Rough figures, taken from calculations and perturbed at random

diamond cubic elemental silicon [Fd3̄m], H–Ag defect pair (Hᵢ–Ag(Si)) by approximate HSE => (+/0) level relative to the valence band maximum 0.14 eV
CuAu-I ordered InGaAs2 [P-4m2], Sn on In's site next to interstitial H, an ordered alloy by approximate HSE => association energy (positive if bound) for neutral pair from neutral constituents 0.03 eV
wurtzite gallium mononitride [P6₃mc], Ca–Be defect pair (Ca(Ga)–Be(Ga)) by approximate HSE => association energy (positive if bound) for Be(Ga)′ + Ca(Ga)′ -> (Be(Ga)-Ca(Ga))′′ -0.1 eV
4H-carborundum, F interstitial paired with a vanadium dopant on a Si site by approximate HSE => association energy (positive if bound) for Fermi level at the conduction band minimum 0.38 eV
polar orthorhombic hafnium(IV) oxide [Pca2₁], Ti–Sc defect pair (Ti(Hf)–Sc(Hf)) by approximate HSE (remark: the host may rearrange around Sc_Hf–Ti_Hf(+2); the host may rearrange around Sc_Hf(+1)) => association energy (positive if bound) for Sc(Hf)• + Ti(Hf)• -> (Sc(Hf)-Ti(Hf))•• -0.09 eV
beta-gallium sesquioxide [C2/m], C–Be defect pair (C(O)–Be(Ga)) by approximate HSE => association energy (positive if bound) for Be(Ga)′ + C(O)× -> (Be(Ga)-C(O))′ -0.46 eV
α-Al2O3 [R-3c], Ti on Al's site next to interstitial H by approximate HSE => association energy (positive if bound) for Ti(Al)′ + Hᵢ′ -> (Ti(Al)-Hᵢ)′′ 1.04 eV
monoclinic ZrO2 [P21/c], Mg on Zr's site next to Ti on Zr's site by approximate HSE => association energy (positive if bound) for Mg(Zr)× + Ti(Zr)× -> (Mg(Zr)-Ti(Zr))× 0.29 eV
hexagonal germanium(IV) oxide, Si–Al defect pair (Si(Ge)–Al(Ge)) by approximate HSE => (+/0) level relative to the valence band maximum 0.46 eV
2H-WSe2 [P63/mmc], Ta on W's site next to interstitial H by approximate HSE => association energy (positive if bound) for neutral pair from neutral constituents 2.13 eV
BN [F-43m], S on N's site next to a vacancy of B by approximate HSE => (-/2-) level's depth below the conduction band minimum 2.26 eV
sinoite (disilicon dinitride oxide), N–B defect pair (N(O)–B(Si)) by approximate HSE => (-/2-) level relative to the valence band maximum 3.42 eV
hexagonal lanthanum sesquioxide, O–F defect pair (Oᵢ–F(O)) by approximate HSE (remark: the host may rearrange around F_O–O_i(-3)) => association energy (positive if bound) for F(O)′ + Oᵢ′′ -> (F(O)-Oᵢ)′′′ 0.97 eV
β-trisilicon tetranitride, C–Al defect pair (C(Si)–Al(Si)) by approximate HSE => association energy (positive if bound) for Al(Si)′ + C(Si)′′ -> (Al(Si)-C(Si))′′′ -0.62 eV
zircon-type hafnium(IV) silicate [I4₁/amd], Auᵢ diffusion, q = -1 by approximate r²SCAN => migration barrier along [0 0 1] 0.22 eV
cubic diamond (carbon), O–O defect pair (O(C)–O(C)) by approximate HSE => (+/0) level relative to the valence band maximum 1.56 eV
diamond-cubic germanium [Fd3̄m], Niᵢ diffusion, q = 0 by approximate HSE => migration energy (E_m) for three-dimensional transport 0.06 eV
ordered Hf₀.₅Zr₀.₅O₂ [Pc], Y–Al defect pair (Y(Zr)–Al(Hf)), long-range-ordered alloy by approximate HSE => association energy (positive if bound) for Fermi level at the conduction band minimum 0.55 eV
wurtzite aluminium nitride [P6₃mc], Mg–C defect pair (Mg(Al)–C(N)) by approximate HSE => association energy (positive if bound) for C(N)× + Mg(Al)′ -> (C(N)-Mg(Al))′ 0.22 eV
cubic scandium sesquioxide [Ia3̄], oxygen divacancy (V(O)–V(O)) by approximate HSE => (3+/2+) level relative to the valence band maximum 2.7 eV
In2O3 [Ia-3], Li migration by the interstitial mechanism, bixbyite, charge +1 by approximate r²SCAN => migration energy (E_m) for three-dimensional transport 0.72 eV
cubic yttrium sesquioxide, Si–Ca defect pair (Si(Y)–Ca(Y)) by approximate HSE => association energy (positive if bound) for Ca(Y)′ + Si(Y)•• -> (Ca(Y)-Si(Y))• 1.05 eV
zincblende gallium monoarsenide [F4̄3m], vacancy–S defect pair (V(As)–S(As)) by approximate HSE (remark: S_As–v_As can rearrange into a lower defect; v_As can rearrange into a lower defect) => association energy (positive if bound) for S(As)• + V(As)• -> (S(As)-V(As))•• 0.12 eV
low quartz (silicon(IV) oxide), O–Sn defect pair (Oᵢ–Sn(Si)) by approximate HSE => (2+/+) level relative to the valence band maximum 0.96 eV
zincblende indium monophosphide, vacancy–Mg defect pair (V(P)–Mg(In)) by approximate HSE => (2+/0) level relative to the valence band maximum 0.39 eV